{"formula": "SnP2S6", "sg": "R3", "xc": "ML-r²SCAN+rVV10", "electron band mass [m₀]": 0.5}
{"formula": "O6SiZr2", "sg": "P2/c, monoclinic", "xc": "ML-r2SCAN", "electron band mass [m₀]": 3}
{"formula": "C16Cl2HgLi12N4O2", "sg": "P-1, triclinic", "xc": "ML-r²SCAN+rVV10", "electron band mass [m₀]": 1.4}
{"formula": "Bi2Ca2CsK", "sg": "P4mm, tetragonal", "xc": "ML-r²SCAN+rVV10", "electron band mass [m₀]": 0.20}
{"formula": "GdNO4", "sg": "Pc, monoclinic", "xc": "ML-r²SCAN+rVV10", "electron band mass [m₀]": 9}
{"formula": "Rb4Fe6O12(TeO6)(TeO3)2", "sg": "R-3c", "xc": "ML-r2SCAN", "electron band mass [m₀]": 4}
{"formula": "C10H16N6O4S", "sg": "P-1, triclinic", "xc": "ML-r²SCAN+rVV10", "electron band mass [m₀]": 9}
{"formula": "Cu3S3Tb", "sg": "R-3, rhombohedral", "xc": "ML-r2SCAN", "electron band mass [m₀]": 0.8}
{"formula": "CoInS3Ti", "sg": "P21/m, monoclinic", "xc": "ML-r2SCAN", "electron band mass [m₀]": 1.8}
{"formula": "MgNiO7P2", "sg": "P21, monoclinic", "xc": "ML-r²SCAN+U", "electron band mass [m₀]": 29}
{"formula": "BiCa2NaSe4", "sg": "P2/m, monoclinic", "xc": "ML-r²SCAN+rVV10", "electron band mass [m₀]": 0.3}
{"formula": "CeK2S4Y", "sg": "P2/m, monoclinic", "xc": "ML-r²SCAN+rVV10", "electron band mass [m₀]": 0.9}